Approximate values from a learned model for possibly hypothetical materials (not calculations).

## glassy Si20.9Zr7.9B5.5O65.8
ML-r2SCAN with HSE06's shift results
remark: a learned potential made the glass; this method failed a lab check
predicted Tauc band gap: 5.95 eV

## copper(II) tantalate (P-1)
ML-r2SCAN meta-GGA results
effective mass of holes: 6.0 mₑ

## a-SiO2/(Zr,Ga)Ox/a-HfO2 (Zr:Ga = 75:25 in the interlayer)
ML-r2SCAN meta-GGA results
remark: a learned potential made the glass; this method failed a lab check; the HfO2 is largely crystalline
change in threshold voltage: -0.048 V

## In0.75Ga0.25Sb/GaAs0.3125Sb0.6875, pseudomorphic on In0.75Al0.25As(110)
ML-HSE06 with spin–orbit coupling results
remark: this method failed a lab check
valence band lineup (In0.75Ga0.25Sb measured from GaAs0.3125Sb0.6875): 0.55 eV

## glassy Ti19.4Ta11.9O68.7
ML-r2SCAN+rVV10 results
remark: a learned potential made the glass
modulus of elasticity in tension: 106 GPa

## Ni2Si3P (Pn-3m)
ML-r2SCAN meta-GGA results
bulk modulus: 156 GPa

## Zr2Rh deposited on O-terminated diamond(001)
ML-r2SCAN with HSE06 band edges results
remark: this method failed a lab check
electron Schottky barrier: 3.27 eV

## amorphous Hf80Ba12Si8 oxide
ML-r2SCAN meta-GGA results
remark: a learned potential made the glass
static dielectric constant ε0: 16.4

## OsB2 on 4H-SiC(0001)
ML-r2SCAN meta-GGA results
interface energy: 1.85 J/m²

## BeCd10SnO13 (I4)
ML-r2SCAN meta-GGA results
static dielectric constant ε0: 17.8

## LiAlMo2O8 (P-1)
ML-HSE06 hybrid DFT results
optical permittivity ε_opt: 3.27

## AgCd2GaS4 (I-42m)
ML-r2SCAN meta-GGA results
average electron effective mass: 0.179 mₑ

## MgNb5B2 (I4/mcm)
ML-r2SCAN meta-GGA results
predicted band gap Eg: 0.00 eV

## Zr(0001)/LiF(110) (rock salt type) stack
ML-r2SCAN+rVV10 with HSE06 band edges results
electron Schottky barrier: 4.64 eV

## PbTi2O2 (I4/mmm)
ML-DFT (PBEsol) results
modulus of elasticity in shear: 42.2 GPa

## Ir(111)/Si3N4(0001) (β-silicon nitride structure) stack
ML-r2SCAN+rVV10 with HSE06 band edges results
electron Schottky barrier: 4.25 eV

## YIn6SiB3W (C2)
ML-r2SCAN meta-GGA results
free-carrier plasma frequency: 3.54 eV

## ordered InAs0.875P0.125 (F-43m), point defect O_P
ML-HSE06 hybrid DFT results
remark: further charges may be stable
(+/0) charge transition level above the VBM: 0.53 eV

## Cd2Cr3IrS8 (P4_332)
ML-r2SCAN+rVV10 results
bulk modulus: 97 GPa

## a-Tm2O3/Si
ML-r2SCAN with hybrid band edges results
remark: a learned potential made the glass; this method failed a lab check; 4f levels left out
conduction band offset (CBO, Tm2O3 relative to Si): 1.60 eV

## TiAl3 deposited on CdZnTe2(001)
ML-r2SCAN meta-GGA results
interface energy: 0.97 J/m²

## amorphous Ge37Ga37S26
ML-r2SCAN+D3 results
remark: a learned potential made the glass
ΔEf: -0.32 eV per atom

## Cr2Ge (C2/m), migration of the germanium vacancy, path: the easiest
ML-r2SCAN on a learned potential's paths results
activation energy for migration: 0.68 eV

## Pd2AuCu3 (Fmmm)
ML-r2SCAN meta-GGA results
free-carrier plasma frequency: 6.14 eV